Crystal; Symmetry; System; Functional; Remark; Result
body-centered cubic Li(100)/cubic NiAl(110); -; -; ML-r²SCAN+rVV10; this method failed a lab check; work of separation 1.9 J/m²
a-Mg0.76Si0.24O1.013N0.151; -; -; an ML model of a learned potential; -; mass density ρ_m 2.9 g/cm^3
ZrTi electrode on a-HfO2; -; -; ML-DFT-r2SCAN; a learned potential made the glass; rigid work of separation 4.0 J/m²
Sr4Sn11MoO16; P1; -; ML-DFT-r2SCAN; -; estimated band-gap energy 0.9 eV
C23H16O; P-1; -; ML-r²SCANh; -; static dielectric constant κ 3.8
Cu3Ta2O8; No. 2; -; ML-DFT-HSE06; -; ε_∞ 4.4
K3Ti2S8; No. 44; -; ML-DFT-r2SCAN; -; K_0 21 GPa
Cd(0001) in contact with WB(110) (α-MoB type); -; -; ML-r²SCAN+rVV10; this method failed a lab check; work of separation 1.6 J/m²
NdAgZn2; No. 62; -; ML-DFT-r2SCAN; -; K_0 75 GPa
LaScSi2; No. 63; (131) slab; ML-DFT-r2SCAN; -; WF 3.5 eV
Na2SrMg2GeTe2; No. 166; -; ML-r²SCAN+rVV10; -; shear modulus G 24 GPa
Sr6La2Rh; No. 71; -; ML-DFT-r2SCAN; -; enthalpy of formation -0.1 eV atom⁻¹
Sr4Ca11MgO16; No. 139; -; ML-DFT-r2SCAN; -; isotropic average of the lattice thermal conductivity tensor at room temperature without isotopic disorder (phonon Boltzmann equation, r2SCAN meta-GGA) 6 W m⁻¹ K⁻¹
amorphous 79SiO2–21SrO (mol%); -; -; an ML model of a learned potential; -; mass density ρ_m 2.7 g/cm^3
In0.0625Al0.9375As0.6875P0.3125/Zn0.875Mg0.125S0.3125Se0.6875 on Zn0.875Cd0.125Se(001); -; -; ML-HSE06 with spin–orbit coupling; this method failed a lab check; VBO (In0.0625Al0.9375As0.6875P0.3125 relative to Zn0.875Mg0.125S0.3125Se0.6875) 0.6 eV
Zn0.5625Hg0.4375S/Al0.3125In0.6875As on a (001) AlP substrate; -; -; ML-HSE06 with spin–orbit coupling; this method failed a lab check; CBO (In0.6875Al0.3125As relative to Hg0.4375Zn0.5625S) 0.4 eV
PbSn0.5Ti0.5O3/Ba0.5Sr0.5Sn0.75Ge0.25O3 on SrZrO3(001); -; -; an ML model of a dielectric-dependent hybrid with spin–orbit coupling; this method failed a lab check; CBO (Ba0.5Sr0.5Sn0.75Ge0.25O3 relative to PbSn0.5Ti0.5O3) -1.3 eV
monolayer WSSe (Se side down) on Y(10-10); -; -; ML-r²SCAN+rVV10 with HSE06 band edges; this method failed a lab check; Schottky barrier to the conduction band 0.7 eV
NiAuSn2; Pmmn; -; ML-DFT-r2SCAN; -; K_0 106 GPa
Y2C; P-3m1; (0001) surface; ML-DFT-r2SCAN; -; WF 3.7 eV
Sr9Zn2In11Cu15; C2/m; -; ML-DFT-r2SCAN; -; Drude plasma energy ħΩ_p 3.4 eV
Sc4PSe2S; No. 8; -; ML-DFT-r2SCAN; -; K_0 91 GPa
YH2/6H-SiC(000-1) interface; -; -; ML-r²SCAN with HSE06 band edges; this method failed a lab check; Schottky barrier to the conduction band 2.1 eV
amorphous Fe20Ni57B23 alloy; -; -; ML-DFT-r2SCAN; a learned potential made the glass; ΔE_form -0.1 eV atom⁻¹